a-W-Zn-In-Si-O (cation ratio W:Zn:In:Si = 43:40:11:6); ML-r2SCAN+rVV10 (remark: a learned potential made the glass); modulus of elasticity: 55 GPa
amorphous Y-doped Ta₂O₅ (12 cation % Y); ML-r2SCAN+rVV10 (remark: a learned potential made the glass); modulus of elasticity: 92 GPa
amorphous cobalt-iron-boron alloy (66 at.% Co, 21 at.% Fe and 13 at.% B); ML-DFT-r2SCAN (remark: a learned potential made the glass; the modulus is about 15% above a fully relaxed glass's); modulus of elasticity: 166 GPa
a-Ti-La-O (cation ratio Ti:La = 60:40); ML-r2SCAN+rVV10 (remark: a learned potential made the glass); modulus of elasticity: 100 GPa
amorphous Si74Al26 oxynitride with 44% N; ML-r2SCAN+rVV10 (remark: a learned potential made the glass); modulus of elasticity: 161 GPa
amorphous La51Al49 oxynitride with 19% N; ML-r2SCAN+rVV10 (remark: a learned potential made the glass); modulus of elasticity: 97 GPa
amorphous Hf94Y6 oxynitride with 56% N; ML-r2SCAN+rVV10 (remark: a learned potential made the glass); modulus of elasticity: 163 GPa
a-Ta-W-Al-Ti-O (cation ratio Ta:W:Al:Ti = 66:21:8:5); ML-r2SCAN+rVV10 (remark: a learned potential made the glass); modulus of elasticity: 72 GPa
amorphous Sc-doped SiO₂ (13 cation % Sc); ML-r2SCAN+rVV10 (remark: a learned potential made the glass); modulus of elasticity: 66 GPa
amorphous iron-nitrogen (69 at.% Fe and 31 at.% N, 2.508 g/cm3); ML-r2SCAN+rVV10 (remark: a learned potential made the glass); modulus of elasticity: 208 GPa
a-Al-Si-Ba-O (cation ratio Al:Si:Ba = 50:42:8); ML-r2SCAN+rVV10 (remark: a learned potential made the glass); modulus of elasticity: 85 GPa
a-Si-Al-P-O (cation ratio Si:Al:P = 61:28:11); ML-r2SCAN+rVV10 (remark: a learned potential made the glass); modulus of elasticity: 72 GPa
amorphous indium-germanium-antimony-tellurium (12 at.% In, 14 at.% Ge, 24 at.% Sb and 50 at.% Te); ML-r2SCAN+rVV10 (remark: a learned potential made the glass); modulus of elasticity: 25.5 GPa
amorphous Ge67B21P12 oxide; ML-r2SCAN+rVV10 (remark: a learned potential made the glass); modulus of elasticity: 43.8 GPa
amorphous Ni73Hf27; ML-DFT-r2SCAN (remark: a learned potential made the glass; the modulus is about 15% above a fully relaxed glass's); modulus of elasticity: 120 GPa
amorphous Si89Y11 oxynitride with 50% N; ML-r2SCAN+rVV10 (remark: a learned potential made the glass); modulus of elasticity: 152 GPa
amorphous W37Nb27Ni24Zr12 oxide; ML-r2SCAN+rVV10 (remark: a learned potential made the glass); modulus of elasticity: 55 GPa
amorphous niobium-gold-oxygen-hydrogen (53 at.% Nb, 24 at.% Au, 8 at.% O and 15 at.% H, 2.185 g/cm3); ML-r2SCAN+rVV10 (remark: a learned potential made the glass); modulus of elasticity: 123 GPa
a-Al-Si-La-O (cation ratio Al:Si:La = 63:29:8); ML-r2SCAN+rVV10 (remark: a learned potential made the glass); modulus of elasticity: 109 GPa
amorphous Si49La38Pb13 oxide; ML-r2SCAN+rVV10 (remark: a learned potential made the glass); modulus of elasticity: 66 GPa
amorphous zinc-indium-germanium-selenium (10 at.% Zn, 9 at.% In, 53 at.% Ge and 28 at.% Se); ML-r2SCAN+rVV10 (remark: a learned potential made the glass); modulus of elasticity: 57 GPa
amorphous cobalt-gallium-nickel-boron alloy (43 at.% Co, 29 at.% Ga, 12 at.% Ni and 16 at.% B); ML-DFT-r2SCAN (remark: a learned potential made the glass; the modulus is about 15% above a fully relaxed glass's); modulus of elasticity: 136 GPa
amorphous gold-boron-phosphorus (40 at.% Au, 21 at.% B and 39 at.% P); ML-DFT-r2SCAN (remark: a learned potential made the glass; the modulus is about 15% above a fully relaxed glass's); modulus of elasticity: 68 GPa
amorphous tin-germanium-selenium (6 at.% Sn, 48 at.% Ge and 46 at.% Se); ML-r2SCAN+rVV10 (remark: a learned potential made the glass); modulus of elasticity: 34.1 GPa